ML estimates for real and hypothetical materials (not calculations):

Task: estimate the ML-r2SCAN+rVV10 with HSE06 band edges result for the TiO2(100) (rutile structure)–Pd(111) interface.
Answer: n-type Schottky barrier height 0.48 eV

Q: What does ML-r2SCAN+rVV10 with HSE06 band edges give for the GeO2(110) (rutile structure)–Sc(0001) interface?
A: The n-type Schottky barrier height is 0.29 eV.

Q: What does ML-r2SCAN+rVV10 with HSE06 band edges give for the NaCl(110) (rock salt structure)–Al(001) interface?
A: The n-type Schottky barrier height is 2.66 eV.

Task: estimate the ML-r2SCAN+rVV10 with HSE06 band edges result for Re(0001) on Si3N4(10−10) (β-silicon nitride structure).
Answer: n-type Schottky barrier height 3.51 eV

Task: estimate the ML-r2SCAN+rVV10 with HSE06 band edges result for the LiNbO3(11−20) (lithium niobate structure)–Al(111) interface.
Answer: n-type Schottky barrier height 0.59 eV

Task: estimate the ML-r2SCAN+rVV10 with HSE06 band edges result for the InTaO4(010) (wolframite structure)–Pb(111) interface.
Answer: n-type Schottky barrier height 1.93 eV

Task: estimate the ML-r2SCAN+rVV10 with HSE06 band edges result for the LiNbO3(11−20) (lithium niobate structure)–CuZn(110) interface.
Answer: n-type Schottky barrier height 0.75 eV

Q: What does ML-r2SCAN+rVV10 with HSE06 band edges give for the Ti-terminated CaTiO3(010) (orthorhombic perovskite structure)–Pt(111) interface?
A: The n-type Schottky barrier height is 1.11 eV.

Q: What does ML-r2SCAN+rVV10 with HSE06 band edges give for the La2O3(0001) (A-type sesquioxide structure)–Nb(110) interface?
A: The n-type Schottky barrier height is 1.08 eV.

Task: estimate the ML-r2SCAN+rVV10 with HSE06 band edges result for the SnO2(101) (rutile structure)–Al(111) interface.
Answer: n-type Schottky barrier height -0.38 eV

Task: estimate the ML-r2SCAN+rVV10 with HSE06 band edges result for Pd(111) on MgTiO3(10−14) (ilmenite structure).
Answer: n-type Schottky barrier height 1.75 eV

Q: What does ML-r2SCAN+rVV10 with HSE06 band edges give for the TiO2-terminated SrTiO3(001) (cubic perovskite structure)–CoAl(110) interface?
A: The n-type Schottky barrier height is 0.25 eV.

Task: estimate the ML-r2SCAN+rVV10 with HSE06 band edges result for Cd(0001) on Al2SiO5(101) (andalusite structure).
Answer: n-type Schottky barrier height 2.43 eV

Task: estimate the ML-r2SCAN+rVV10 with HSE06 band edges result for Tl(0001) on Ca-ended CaTiO3(010) (orthorhombic perovskite structure).
Answer: n-type Schottky barrier height 1.15 eV

Task: estimate the ML-r2SCAN+rVV10 with HSE06 band edges result for the LaScO3(001) (orthorhombic perovskite structure)–K(110) interface.
Answer: n-type Schottky barrier height 1.51 eV

Q: What does ML-r2SCAN+rVV10 with HSE06 band edges give for Cd(0001) on BaO-ended BaZrO3(001) (cubic perovskite structure)?
A: The n-type Schottky barrier height is 1.84 eV.

Q: What does ML-r2SCAN+rVV10 with HSE06 band edges give for the WO3(010) (monoclinic tungsten trioxide structure)–Mo(110) interface?
A: The n-type Schottky barrier height is -0.13 eV.

Q: What does ML-r2SCAN+rVV10 with HSE06 band edges give for Mg(0001) on LaScO3(001) (orthorhombic perovskite structure)?
A: The n-type Schottky barrier height is 1.46 eV.

Q: What does ML-r2SCAN+rVV10 with HSE06 band edges give for W(110) on CaSnO3(001) (orthorhombic perovskite structure)?
A: The n-type Schottky barrier height is 0.24 eV.

Task: estimate the ML-r2SCAN+rVV10 with HSE06 band edges result for the TiO2(101) (rutile structure)–Ru(0001) interface.
Answer: n-type Schottky barrier height 0.75 eV

Task: estimate the ML-r2SCAN+rVV10 with HSE06 band edges result for the Ca-terminated CaSnO3(010) (orthorhombic perovskite structure)–Ir(111) interface.
Answer: n-type Schottky barrier height 1.00 eV

Task: estimate the ML-r2SCAN+rVV10 with HSE06 band edges result for the LiCl(110) (rock salt structure)–Pt(111) interface.
Answer: n-type Schottky barrier height 4.67 eV

Task: estimate the ML-r2SCAN+rVV10 with HSE06 band edges result for the LiAlO2(100) (γ-LiAlO2 structure)–Al3Sc(111) interface.
Answer: n-type Schottky barrier height 2.11 eV

Task: estimate the ML-r2SCAN+rVV10 with HSE06 band edges result for the SiC(10−10) (4H structure)–Pd(111) interface.
Answer: n-type Schottky barrier height 1.90 eV

Q: What does ML-r2SCAN+rVV10 with HSE06 band edges give for NiAl(110) on Al2SiO5(001) (andalusite structure)?
A: The n-type Schottky barrier height is 3.39 eV.

Task: estimate the ML-r2SCAN+rVV10 with HSE06 band edges result for the BaF2(110) (fluorite structure)–Ir(001) interface.
Answer: n-type Schottky barrier height 4.33 eV

Q: What does ML-r2SCAN+rVV10 with HSE06 band edges give for the Al2O3(11−20) (corundum structure)–Ce(001) interface?
A: The n-type Schottky barrier height is 2.57 eV.

Q: What does ML-r2SCAN+rVV10 with HSE06 band edges give for the PbWO4(001) (scheelite structure)–Cu3Au(111) interface?
A: The n-type Schottky barrier height is 1.45 eV.

Q: What does ML-r2SCAN+rVV10 with HSE06 band edges give for Zn(0001) on Y2SiO5(001) (X2 oxyorthosilicate structure)?
A: The n-type Schottky barrier height is 3.01 eV.

Q: What does ML-r2SCAN+rVV10 with HSE06 band edges give for the MgWO4(010) (wolframite structure)–Nb(110) interface?
A: The n-type Schottky barrier height is 0.51 eV.

Task: estimate the ML-r2SCAN+rVV10 with HSE06 band edges result for the BN(0001) (layered boron nitride structure)–Fe(110) interface.
Answer: n-type Schottky barrier height 2.75 eV

Task: estimate the ML-r2SCAN+rVV10 with HSE06 band edges result for the Li2SiO3(100) (lithium metasilicate structure)–Tl(0001) interface.
Answer: n-type Schottky barrier height 3.23 eV